Machine-learning estimates for real and hypothetical materials (not calculations).

At the ML-DFT (r2SCAN) level, strontium calcium palladium germanide (Sr2Ca4PdGe3) (space group P-4m2, No. 115) shows an imaginary part of the interband dielectric function at 5 eV of 5.32.
According to ML-DFT (r2SCAN), Mg2SnSiAs4 (space group I-4, No. 82) has a 44 component of the elastic stiffness tensor in Voigt notation of 37.7 GPa.
According to ML-HSE06+D3, the neutral point defect V(O) in rubidium lithium scandium oxide (RbLi2Sc3O6) (space group P6_3/mmc, No. 194) has a vacancy-induced change in total magnetic moment of 0.009 Bohr magnetons.
At the ML-r2SCAN+rVV10 shifted to the HSE06 gap level, Rb2Sc2TeS6 (space group C2/m) shows a birefringence (λ = 589 nm) of 0.55.